According to ML-r2SCAN+rVV10 with HSE06 band edges, N on O's site in Bi(HSeO3)(SeO3) (space group Cc) (in the growth that favours it most) (remark: further charges may be stable) has a formation energy with Fermi level in mid gap of 3.04 eV.
According to ML-r2SCAN with HSE06 band edges, Al at the Si position (Al_Si) in OsSi₂P₄ (space group Pc) (in the growth that favours it most) (remark: further charges may be stable) has a formation energy with Fermi level in mid gap of 0.30 eV.
According to ML-r2SCAN with HSE06 band edges, N on O's site in CaO (space group Fm-3m) (in the growth that favours it most) (remark: further charges may be stable) has a formation energy with Fermi level in mid gap of 0.92 eV.
At the ML-r2SCAN with HSE06 band edges level, Sn at the In position (Sn_In) in CrVO4-type indium orthovanadate (in the growth that favours it most) (remark: further charges may be stable) shows a formation energy with Fermi level in mid gap of -0.41 eV.
According to ML-r2SCAN with HSE06 band edges, a H interstitial defect (Hᵢ) in ordered Mg₀.₇₅Zn₀.₂₅O (space group Cm) (in the growth that favours it most) (remark: further charges may be stable) has a formation energy with Fermi level in mid gap of 0.85 eV.
At the ML model of the study of a defect (r2SCAN, against HSE06's band edges) level, a H interstitial defect (Hᵢ) in W₂ULi₂O₁₀ (space group P-1) (remark: further charges may be stable) shows a defect's formation energy in mid-gap, under the growth that favours it of -0.32 eV.
At the ML-r2SCAN+rVV10 with HSE06 band edges level, a H interstitial defect (Hᵢ) in CuYBaTe₃ (space group Cmcm) (in the growth that favours it most) (remark: further charges may be stable) shows a formation energy with Fermi level in mid gap of 1.90 eV.
At the ML-r2SCAN with HSE06 band edges level, N at the S position (N_S) in wurtzite-stannite copper zinc tin sulfide (in the growth that favours it most) (remark: further charges may be stable) shows a formation energy with Fermi level in mid gap of 2.70 eV.
According to ML-r2SCAN with HSE06 band edges, an O interstitial (Oᵢ) in titania (space group Fd-3m) (in the growth that favours it most) (remark: further charges may be stable) has a formation energy with Fermi level in mid gap of 2.12 eV.
According to ML-r2SCAN+rVV10 with HSE06 band edges, N at the Te position (N_Te) in ordered CdTe₀.₂₅Se₀.₇₅ (space group Pmm2) (in the growth that favours it most) (remark: further charges may be stable) has a formation energy with Fermi level in mid gap of 2.84 eV.
According to ML-r2SCAN with HSE06 band edges, Pt on Li's site in LiY3Ge2O8F2 (space group C2/c) (in the growth that favours it most) (remark: further charges may be stable) has a formation energy with Fermi level in mid gap of 2.13 eV.
According to an ML model of the study of a defect (r2SCAN, against HSE06's band edges), a B interstitial defect (Bᵢ) in cadmium silicon diarsenide (space group I-42d) (remark: further charges may be stable) has a defect's formation energy in mid-gap, under the growth that favours it of 3.79 eV.
According to ML-r2SCAN with HSE06 band edges, Y at the P position (Y_P) in aluminum orthophosphate (space group P4₂/m) (in the growth that favours it most) (remark: further charges may be stable) has a formation energy with Fermi level in mid gap of 3.97 eV.
According to an ML model of the study of a defect (r2SCAN, against HSE06's band edges), an Y interstitial defect (Yᵢ) in Ta₃Bi₇O₁₈ (space group P1) (remark: further charges may be stable) has a defect's formation energy in mid-gap, under the growth that favours it of 2.21 eV.
At the ML-r2SCAN+rVV10 with HSE06 band edges level, S at the Se position (S_Se) in ScAgAs₂Se₆ (space group P-31c) (in the growth that favours it most) (remark: further charges may be stable) shows a formation energy with Fermi level in mid gap of 0.07 eV.
According to an ML model of the study of a defect (r2SCAN, against HSE06's band edges), B at the Si position (B_Si) in calcium silicon nitride (space group I-42d) (remark: further charges may be stable) has a defect's formation energy in mid-gap, under the growth that favours it of 1.72 eV.
At the ML-r2SCAN+rVV10 with HSE06 band edges level, vanadium at the Te position in BiSb₃Te₆ (space group R-3m) (in the growth that favours it most) (remark: further charges may be stable) shows a formation energy with Fermi level in mid gap of 1.89 eV.
At the ML-r2SCAN with HSE06 band edges level, a Cu interstitial defect (Cuᵢ) in C₁₀H₁₆O₅ (space group P-1) (in the growth that favours it most) (remark: further charges may be stable) shows a formation energy with Fermi level in mid gap of 2.25 eV.
At the ML-r2SCAN with HSE06 band edges level, N on O's site in Bi2P4O13 (space group C2/c) (in the growth that favours it most) (remark: further charges may be stable) shows a formation energy with Fermi level in mid gap of 1.10 eV.
At the ML-r2SCAN+rVV10 with HSE06 band edges level, a Sb antisite on the Ga site (Sb_Ga) in AlGa₂Sb₃ (space group I-4m2) (in the growth that favours it most) (remark: further charges may be stable) shows a formation energy with Fermi level in mid gap of 1.56 eV.
According to ML-r2SCAN with HSE06 band edges, interstitial Mg in Sr2GaAsO6 (space group Cc) (in the growth that favours it most) (remark: further charges may be stable) has a formation energy with Fermi level in mid gap of 3.04 eV.
At the ML-r2SCAN+rVV10 with HSE06 band edges level, Cd at the In position (Cd_In) in InAgTeS (space group Cc) (in the growth that favours it most) (remark: further charges may be stable) shows a formation energy with Fermi level in mid gap of 0.55 eV.
At the ML-r2SCAN+rVV10 with HSE06 band edges level, Pb on Bi's site in Bi2O3 (space group Pnma) (in the growth that favours it most) (remark: further charges may be stable) shows a formation energy with Fermi level in mid gap of 0.34 eV.
At the ML model of the study of a defect (r2SCAN+rVV10, against HSE06's band edges) level, Ga at the Si position (Ga_Si) in silicon(IV) sulfide (space group P-3m1) (remark: further charges may be stable) shows a defect's formation energy in mid-gap, under the growth that favours it of 0.76 eV.
According to ML-r2SCAN+rVV10 with HSE06 band edges, Ba at the K position (Ba_K) in TlLi₃NaK₃Te₄ (space group Pnma) (in the growth that favours it most) (remark: further charges may be stable) has a formation energy with Fermi level in mid gap of 0.41 eV.
According to an ML model of the study of a defect (r2SCAN, against HSE06's band edges), N at the O position (N_O) in silicon dioxide (space group Cm) (remark: further charges may be stable) has a defect's formation energy in mid-gap, under the growth that favours it of 2.61 eV.
At the ML-r2SCAN with HSE06 band edges level, Cl at the O position (Cl_O) in WSc₆O₁₂ (space group R-3) (in the growth that favours it most) (remark: further charges may be stable) shows a formation energy with Fermi level in mid gap of 1.16 eV.
According to ML-r2SCAN+rVV10 with HSE06 band edges, S vacancy in Cu2CdTiS4 (space group I-4) (in the growth that favours it most) (remark: further charges may be stable) has a formation energy with Fermi level in mid gap of 2.48 eV.
At the ML-r2SCAN with HSE06 band edges level, C at the As position (C_As) in AlZnAsSe (space group R3m) (in the growth that favours it most) (remark: further charges may be stable) shows a formation energy with Fermi level in mid gap of 1.26 eV.
At the ML-r2SCAN with HSE06 band edges level, interstitial As in Al10Cu2SiTe5As6 (space group P-31c) (in the growth that favours it most) (remark: further charges may be stable) shows a formation energy with Fermi level in mid gap of 2.57 eV.
At the ML model of the study of a defect (r2SCAN, against HSE06's band edges) level, a H interstitial defect (Hᵢ) in PdSi₆₄ (space group R-3m) (remark: further charges may be stable) shows a defect's formation energy in mid-gap, under the growth that favours it of 1.51 eV.
According to ML-r2SCAN with HSE06 band edges, a H interstitial defect (Hᵢ) in calcium zirconium oxide (space group Pnma) (in the growth that favours it most) (remark: further charges may be stable) has a formation energy with Fermi level in mid gap of 0.75 eV.